Approximate values from a learned model for known or invented materials.

We ran ML-DFT-r2SCAN on MgSiP₂ (P4₁2₁2) and found that its r2SCAN-BTE orientationally averaged lattice thermal conductivity at room temperature in the isotopically pure limit is 13 W/m-K.

We ran ML-DFT-r2SCAN on the ZrCo₃B₂ (0 1 0) surface (Pc) and found that its work function Φ is 4.2 eV.

We ran ML-r²SCAN+rVV10 on glassy S-Sb-Se-Ge (11 at.% Sb, 9 at.% Se and 4 at.% Ge, balance S) (remark: a learned potential made the glass) and found that its dens. is 2.8 g/cm3.

We ran ML-r²SCAN+rVV10 with HSE06 band edges on the rhombohedral RbLaO₂(101̄4)/C-type Lu₂O₃(100) interface and found that its ΔEv (RbLaO₂ relative to Lu₂O₃) is 0.7 eV.